* monoclinic Rb$_2$VF$_3$ (rubidium vanadium fluoride) (C2/m, #12): ML-HSE06 hybrid DFT predicted VBM–CBM gap 2.23 eV
* TlI(001)/GaP(110) stack: ML-r2SCAN+rVV10 with HSE06 band edges valence band offset ΔE$_v$ (positive if lower in GaP) -0.80 eV
* (112)-oriented orthorhombic Ca-Ga compound Ca$_3$Ga$_4$ surface (Immm, #71): ML-r2SCAN meta-GGA workfunction 3.37 eV
* triclinic CsInSi$_7$Te$_{12}$ (P1, #1), Pd dopant on a Te site: ML-r2SCAN with HSE06 band edges (remark: further charges may be stable) (0/-1) acceptor level above the valence band 1.43 eV
* tetragonal Sr$_2$WTeO$_8$ (I$\bar{4}$, #82), neutral O monovacancy, O-rich regime: ML-r2SCAN meta-GGA defect formation enthalpy ΔH$_f$ 1.97 eV
* cubic HgAl$_2$O$_4$ (mercury aluminum oxide) (Fd$\bar{3}$m, #227): ML-r2SCAN+rVV10 predicted VBM–CBM gap 1.81 eV
* trigonal La$_3$Ga$_5$SiO$_{14}$ (P3, #143): ML-r2SCAN meta-GGA bulk modulus B 117 GPa
* KLiBeCl4 (P21/m): ML-r2SCAN meta-GGA E$_f$ -1.98 eV per atom